# Output of a DFT surrogate for real and hypothetical materials (not simulated directly)

ML-r2SCAN+rVV10 with HSE06 band edges predicts that a Zn monovacancy in trigonal ordered Mg₀.₇₅Zn₀.₂₅Te in P3m1 (at the defect's most favorable μ limit) (remark: further charges may be stable) has a midgap formation energy of 1.14 eV.

ML-r2SCAN+rVV10 gives triclinic AlIrTa₂Te₄ in P1̄ an estimated band gap of 0.00 eV.

ML-PBEsol predicts that orthorhombic Mo₂RuAl₄B₂ in Pmmn has a room-temperature resistivity of 37.0 micro-ohm cm.

ML-r2SCAN gives Zr21Ag3AsS34 in P-43m a bare plasma frequency ωpl of 1.68 eV.

ML-HSE06 predicts that triclinic K₄BN₂Cl in P1̄ has an estimated band gap of 2.31 eV.

ML-HSE06 + SOC predicts that the ZnSTe (43.75% Te)/Al₀.₂₅Ga₀.₇₅As₀.₇₅Sb₀.₂₅ heterojunction on ZnSe₀.₉₃₇₅Te₀.₀₆₂₅(001) (remark: this method failed a lab check) has an electron barrier from ZnS₀.₅₆₂₅Te₀.₄₃₇₅ into Al₀.₂₅Ga₀.₇₅As₀.₇₅Sb₀.₂₅ of -0.14 eV.

ML-HSE06 predicts that Al₃₃Si₅.₈O₆₁.₂ glass (remark: a learned potential made the glass) has an estimated electronic band gap taking tail states into account of 5.35 eV.

ML-HSE06 + SOC gives the InGaAs (81.25% In)/Al₀.₈₁₂₅Ga₀.₁₈₇₅As₀.₄₃₇₅Sb₀.₅₆₂₅ heterojunction on InP(110) (remark: this method failed a lab check) a hole barrier from In₀.₈₁₂₅Ga₀.₁₈₇₅As into Al₀.₈₁₂₅Ga₀.₁₈₇₅As₀.₄₃₇₅Sb₀.₅₆₂₅ of -0.01 eV.

ML-HSEsol gives YSb3Se6 in Pm an ε(0) of 39.9.

ML-r2SCAN with HSE06 band edges gives a N-on-Nb antisite defect in orthorhombic Ca₂NbN₃ in Cmc2₁ (remark: further charges may be stable) a (0/-) thermodynamic transition level above the valence band edge of 2.48 eV.

ML-r2SCAN+rVV10 predicts that the IrTe₂–single-layer ZrNCl interface has an unrelaxed W_sep of 0.22 J m⁻².

ML-HSE06 predicts that tetragonal HgMg₃₁Zn₈O₄₀ in I4/m has an estimated band gap of 3.73 eV.

ML-r2SCAN predicts that a neutral Y vacancy in YNbCo in Pbcm (Y-rich) has an energy of formation of 3.02 eV.

ML-r2SCAN gives monoclinic HfTeO₅ in C2/c a high-frequency dielectric constant ε∞ (r2SCAN) of 4.13.

ML-r2SCAN with HSE06 band edges gives S incorporated on the O sublattice in rhombohedral AuOF in R3̄ (remark: further charges may be stable) a (+/0) thermodynamic transition level above the valence band edge of 0.50 eV.

an ML model of a dielectric-dependent hybrid + SOC predicts that the β-(Al₀.₁₂₅Ga₀.₈₇₅)₂O₃/β-Ga₂O₃ heterojunction on β-Al₀.₂₅In₀.₂₅Ga₁.₅O₃(2̄01) (remark: this method failed a lab check) has an electron barrier from β-Al₀.₂₅Ga₁.₇₅O₃ into β-Ga₂O₃ of -0.16 eV.

ML-r2SCAN predicts that Cu alloyed with Br (T = 650 K) has a Gibbs free energy of grain boundary segregation of -1.13 eV.

ML-HSE06 gives N incorporated on the O sublattice in monoclinic ordered Sr₀.₂Ca₀.₈O in C2/m (remark: further charges may be stable) a (0/-) thermodynamic transition level above the valence band edge of 2.44 eV.

ML-r2SCAN+U gives the (O_Co + Co_O) defect complex in cubic CoO₂ in Pa3̄ (charge: 0) a formation energy of a pair of neighbouring anti-site defects of 8.66 eV.

ML-r2SCAN gives tetragonal Hf₂TcO₆ in P4₂/mnm (300 K) an isotopically pure lattice thermal conductivity of 16.3 W/m·K.

ML-r2SCAN+rVV10 predicts that Ga(010) bonded to C54-structured TiSi₂(111) (remark: this method failed a lab check) has a separation work of 1.74 J m⁻².

ML-r2SCAN predicts that the (001) surface plane of monoclinic GaCu₃TeS₃ in P2/m has a surface energy per unit area of 0.24 J m⁻².

ML-HSE06 gives rhombohedral K₃Al₆O₁₀Br in R3m an optical permittivity ε_opt of 2.49.

ML-r2SCAN predicts that a dilute In solute in Sn in I41/amd has an impurity solution energy relative to its pure element of 0.16 eV.